{"compound": "MgPdCu2", "space_group": "P4/mmm", "method": "ML-r2SCAN", "interband ε2 (1.5 eV)": 20.2}
{"compound": "Ba2AgZn4Co3", "space_group": "P-4m2, tetragonal", "method": "ML-r2SCAN", "interband ε2 (1.5 eV)": 26.0}
{"compound": "TaReIrAl", "space_group": "F-43m", "method": "ML-r2SCAN", "interband ε2 (1.5 eV)": 9.6}
{"compound": "Sc3Pt3Tl", "space_group": "Cmcm", "method": "ML-r2SCAN", "interband ε2 (1.5 eV)": 22.2}
{"compound": "Ca2In7Al12", "space_group": "Cmc2_1, orthorhombic", "method": "ML-r2SCAN", "interband ε2 (1.5 eV)": 48.7}
{"compound": "YMg2GaPd4", "space_group": "R-3m, rhombohedral", "method": "ML-r2SCAN", "interband ε2 (1.5 eV)": 12.8}
{"compound": "LaCo2SnGe", "space_group": "P4/nmm", "method": "ML-r2SCAN", "interband ε2 (1.5 eV)": 18.7}
{"compound": "Cr9Fe12Co8W3", "space_group": "R-3m, rhombohedral", "method": "ML-r2SCAN", "interband ε2 (1.5 eV)": 39.9}